Surrogate-model predictions

C (Fd-3m), +1 state of Lu in interstitial configuration, diamond-cubic
functional: estimated HSE06
migration barrier: 3.22 eV

HfZrO4 (Pc), interstitially diffusing Cr [+2], ordered ferroelectric
functional: estimated r2SCAN
migration energy: 2.23 eV